IrPt₂Ag (R3̄m, rhombohedral) by ML-r²SCAN -> largest magnetic moment from the spin density integrated over an atomic sphere 0.4 μ_B
Cs₂Li₂GeO₄ (P1̄, triclinic), at 300 kelvin by ML-r²SCAN -> κL,c 1.0 W/(m K)